Values estimated by a neural network for known or invented materials (not simulated directly).

Formula; Space group; Theory; Electron mass (along c) [m_e]
Ga₃MgTe₄; P3̄m1, no. 164; ML-DFT (r2SCAN); 0.56
CaSrBaI₆; P3̄1c, no. 163; ML-r²SCAN+rVV10; 1.17
AgPF₆ (silver hexafluorophosphate); P4₂/mcm, no. 132; ML-DFT (r2SCAN); 0.63
PbBaBr₂Cl₂; P4mm, no. 99; ML-DFT (r2SCAN); 1.25
TaGeSbO7; R-3; ML-r²SCAN+U; 0.83
Lu2Zn2O5; C2/c; ML-DFT (r2SCAN); 0.37
Mo₄Sn₁₆ThK₄O₄₇; P1, no. 1; ML-DFT (r2SCAN); 3.1
Al₈EuSr₃Sb₂O₁₉; P2₁/m, no. 11; ML-DFT (r2SCAN); 0.83
Al₃Cu₃SiSe₈; P4̄, no. 81; ML-DFT (r2SCAN); 0.266
BaHAt; P4/nmm; ML-r²SCAN+rVV10; 0.63
RaPtTeO6; P312; ML-DFT (r2SCAN); 2.56
NbTeI; R3m, no. 160; ML-r²SCAN+rVV10; 1.29
BaCaCoPIrO10; P21; ML-r²SCAN+U; 12.8
Ho₃Se₄O₁₂F; P6₃mc, no. 186; ML-DFT (r2SCAN); 6.1
YLa₃Rb₄Te₈; R3̄m, no. 166; ML-r²SCAN+rVV10; 0.70
Ba2FeCrO5; P-6m2; ML-r²SCAN+U; 6.1
ZnNd₂O₄; I4/mmm, no. 139; ML-r²SCAN+U; 0.66
IrPtKCl₆; P312, no. 149; ML-r²SCAN+U+rVV10; 4.6
Rb₃BN₂; P4₂/mnm, no. 136; ML-DFT (r2SCAN); 0.46
Ba(BH4)2; Pbcn; ML-DFT (r2SCAN); 1.17
CsCeSe2; P63/mmc; ML-r²SCAN+rVV10; 11.0
In₄Al₂Ca₃Si₆O₂₄; P1̄, no. 2; ML-DFT (r2SCAN); 0.45
LaSeBr; Pnma, no. 62; ML-r²SCAN+rVV10; 0.88
KNp₂P₃O₁₂; R3̄c, no. 167; ML-r²SCAN+U; 14.9